Values estimated by a neural network for known or invented materials

Calculations on amorphous As37Ga4Se49S10 with ML-r2SCAN+D3 (remark: a learned potential made the glass) yield a formation energy of -0.08 eV/atom.
With ML-DFT (r2SCAN), we obtain for amorphous Si94Ni6 oxynitride with 91% N (remark: a learned potential made the glass) a static dielectric constant of 8.6.
With ML-r2SCAN+rVV10, we obtain for glassy Lu30.3Si8.1O61.6 (remark: a learned potential made the glass) a formation energy of -3.57 eV/atom.
With ML-r2SCAN+U+rVV10, we obtain for PaMnCl6 (P-31m, trigonal) a hole mass of 21.2 m_e.
With an ML model of a dielectric-dependent hybrid + SOC, we obtain for the junction between β-AlGaO3 and β-(AlxGa1−x)2O3 (x = 0.75) on β-Ga2O3(−201) (remark: this method failed a lab check) an electron barrier from the first layer into the second of 0.38 eV.
Calculations on the (10-1) surface of Fe2GeO5 (P2_1/c, monoclinic) (from the bulk band edges) with ML-hybrid DFT (HSE06) yield an ionization energy of 8.27 eV.
With ML-r2SCAN+rVV10 with HSE06 band edges, we obtain for S on the Si site (S_Si) in SiS2 (P6_3/mmc, hexagonal) (remark: further charges may be stable) a transition level above valence band (0/-1) of 1.69 eV.
Calculations on the junction between Si and In0.8125Al0.1875As0.6875P0.3125 on InP(110) with ML-HSE06 + SOC (remark: this method failed a lab check) yield an electron barrier from the first layer into the second of 0.34 eV.
With ML-r2SCAN+rVV10, we obtain for amorphous In58W23Zn19 oxide (remark: a learned potential made the glass) a formation energy of -1.91 eV/atom.
With ML-DFT (r2SCAN), we obtain for ThZnInSi3Ni3 (Cc, monoclinic) an energy of formation of -0.50 eV/atom.
With ML-DFT (r2SCAN), we obtain for In5PdMg2 (Cmcm, orthorhombic) a plasma frequency of 5.63 eV.
Calculations on glassy Hf31.5Ba2.7O65.8 with ML-r2SCAN with HSE06's shift (remark: a learned potential made the glass; this method failed a lab check) yield a predicted Tauc gap of 5.50 eV.
With ML-DFT (r2SCAN), we obtain for Be12Nb (Cmcm, orthorhombic) an energy of formation of -0.16 eV/atom.
With ML-r2SCAN+rVV10 with HSE06 band edges, we obtain for GeS monolayer on a RuO2(110) electrode (remark: this method failed a lab check) an electron barrier of 1.50 eV.
With ML-r2SCAN+rVV10, we obtain for a tetragonal ZrH2(101)/trigonal CaMg2N2(0001) junction (remark: this method failed a lab check) a work of separation of 1.00 J/m².
With ML-DFT (r2SCAN), we obtain for Co6Mn2BaSb2As4 (C2/m, monoclinic) a bulk modulus of 85 GPa.